{"compound": "Pd8MgAs2", "space_group": "Cm", "method": "ML-r²SCAN", "plasma frequency [eV]": 3.48}
{"compound": "Mn4ScAs2", "space_group": "P4_2/mnm", "method": "ML-r²SCAN", "plasma frequency [eV]": 1.93}
{"compound": "Ba3Au4P2", "space_group": "C2/m", "method": "ML-r²SCAN", "plasma frequency [eV]": 2.75}
{"compound": "BaBPPd2", "space_group": "Fm-3m", "method": "ML-r²SCAN", "plasma frequency [eV]": 4.45}
{"compound": "Mo3V4Ti", "space_group": "P4/mmm", "method": "ML-r²SCAN", "plasma frequency [eV]": 5.95}
{"compound": "Co15ZrLa3B3", "space_group": "P2/c", "method": "ML-r²SCAN", "plasma frequency [eV]": 2.03}
{"compound": "Mn5Nb2Zn2Co2Ru5", "space_group": "I4/mmm", "method": "ML-r²SCAN", "plasma frequency [eV]": 2.58}
{"compound": "ZnPtHf2", "space_group": "Amm2", "method": "ML-r²SCAN", "plasma frequency [eV]": 3.93}
{"compound": "Ca6Ge13Au3N2", "space_group": "Cmmm", "method": "ML-r²SCAN", "plasma frequency [eV]": 2.87}
{"compound": "BiHfPd2", "space_group": "Cmcm", "method": "ML-r²SCAN", "plasma frequency [eV]": 3.81}
{"compound": "Bi2TiZr3", "space_group": "Immm", "method": "ML-r²SCAN", "plasma frequency [eV]": 2.27}
{"compound": "InTiLa2", "space_group": "Cmcm", "method": "ML-r²SCAN", "plasma frequency [eV]": 1.84}
{"compound": "Al4Ga3MgBa2", "space_group": "P-4m2", "method": "ML-r²SCAN", "plasma frequency [eV]": 3.40}
{"compound": "GdHf3Si2", "space_group": "P6_3/mmc", "method": "ML-r²SCAN", "plasma frequency [eV]": 3.02}
{"compound": "Rh9Cu2Ta", "space_group": "P4/mmm", "method": "ML-r²SCAN", "plasma frequency [eV]": 4.91}
{"compound": "Ag2Ba", "space_group": "P6_3/mmc", "method": "ML-r²SCAN", "plasma frequency [eV]": 3.06}
{"compound": "W3Si4", "space_group": "I4/mmm", "method": "ML-r²SCAN", "plasma frequency [eV]": 2.83}
{"compound": "AlBePt", "space_group": "P2/m", "method": "ML-r²SCAN", "plasma frequency [eV]": 6.12}
{"compound": "AgAlRhZr", "space_group": "I-4m2", "method": "ML-r²SCAN", "plasma frequency [eV]": 2.98}
{"compound": "Fe2CoPd5", "space_group": "Pbam", "method": "ML-r²SCAN", "plasma frequency [eV]": 5.28}
{"compound": "RhS", "space_group": "P6_3/mmc", "method": "ML-r²SCAN", "plasma frequency [eV]": 5.33}
{"compound": "NbScTaO6", "space_group": "R3m", "method": "ML-r²SCAN", "plasma frequency [eV]": 1.42}
{"compound": "Cu4RhPd4", "space_group": "I4/mmm", "method": "ML-r²SCAN", "plasma frequency [eV]": 4.87}
{"compound": "Al2AuK", "space_group": "R-3m", "method": "ML-r²SCAN", "plasma frequency [eV]": 4.63}